Estimated by a model fitted to DFT

| Crystal | Symmetry | System | Method | Result |
|---|---|---|---|---|
| 3C-SiC | F-43m | Al on Si's site next to Sn on Si's site | ML-predicted DFT-HSE06 | E_bind (positive = bound) for (Al_Si–Sn_Si) (q = -1) formed from Al_Si (q = -1) + Sn_Si (q = 0) -0.05 eV |
| rutile SnO2 | P42/mnm | interstitial Cl next to interstitial vanadium (V, which isn't a vacancy) | surrogate DFT-HSE06 | E_bind (positive = bound) for (Cl_i–vanadium_i) (q = +1) formed from Cl_i (q = +1) + vanadium_i (q = 0) 0.72 eV |
| CuAu-I ordered InGaAs2 | P-4m2, tetragonal | Ta_In–Be_i, ordered alloy | ML-estimated DFT-HSE06 | E_bind (positive = bound) for (Ta_In–Be_i) (q = +2) formed from Ta_In (q = 0) + Be_i (q = +2) 0.32 eV |
| IGZO | P2/m, monoclinic | Nb_Zn–Sn_In, ordered alloy | ML-DFT-HSE06 | E_bind (positive = bound) for neutral defects -0.28 eV |
| wurtzite gallium nitride | - | O_N–Y_Ga | surrogate DFT-HSE06 | E_bind (positive = bound) for (O_N–Y_Ga) (q = +1) formed from O_N (q = +1) + Y_Ga (q = 0) 0.45 eV |
| cubic yttria | Ia-3, cubic | Ti_Y–H_i | estimated DFT-HSE06 | E_bind (positive = bound) for (Ti_Y–H_i) (q = +2) formed from Ti_Y (q = +1) + H_i (q = +1) 0.2 eV |
| zinc-blende GaAs | F-43m | Hf on Ga's site next to Mo on Ga's site | ML-predicted DFT-HSE06 | E_bind (positive = bound) for (Hf_Ga–Mo_Ga) (q = +1) formed from Hf_Ga (q = +1) + Mo_Ga (q = 0) 0.15 eV |
| α-quartz silica | P3221, trigonal | As_O–F_O | ML-predicted DFT-HSE06 | E_bind (positive = bound) for neutral defects 4.18 eV |
| α-tin monoxide | P4/nmm, tetragonal | B_Sn–Sc_Sn | estimated DFT-HSE06 | E_bind (positive = bound) for (B_Sn–Sc_Sn) (q = 0) formed from B_Sn (q = +1) + Sc_Sn (q = -1) 0.55 eV |
| rutile titanium dioxide | P42/mnm, tetragonal | F_O–Cu_i | ML-estimated DFT-HSE06 | E_bind (positive = bound) for neutral defects 0.15 eV |
| diamond cubic Si | Fd-3m | Sb on Si's site next to interstitial vanadium (V, which isn't a vacancy) | surrogate DFT-HSE06 | E_bind (positive = bound) for neutral defects 0.34 eV |
| corundum (aluminum oxide) | - | complex of a substitutional calcium impurity at the aluminum site and vanadium in an interstitial position | ML-estimated DFT-HSE06 | E_bind (positive = bound) for (Ca_Al–vanadium_i) (q = +2) formed from Ca_Al (q = -1) + vanadium_i (q = +3) 1.71 eV |
| carbon | Fd-3m, cubic | Mg_C–Pt_C | surrogate DFT-HSE06 | E_bind (positive = bound) for (Mg_C–Pt_C) (q = +2) formed from Mg_C (q = +1) + Pt_C (q = +1) 5.22 eV |
| diamond-cubic germanium | Fd-3m, cubic | Cd_Ge–La_Ge | ML-DFT-HSE06 | E_bind (positive = bound) for neutral defects 1.58 eV |
| monoclinic HfO2 | P21/c | Re on Hf's site next to interstitial F | surrogate DFT-HSE06 | E_bind (positive = bound) for (Re_Hf–F_i) (q = +2) formed from Re_Hf (q = +3) + F_i (q = -1) 0.83 eV |
| w-aluminum nitride | - | Sn_Al–Va_N | ML-estimated DFT-HSE06 | E_bind (positive = bound) for (Sn_Al–Va_N) (q = -2) formed from Sn_Al (q = -1) + Va_N (q = -1) 2.97 eV |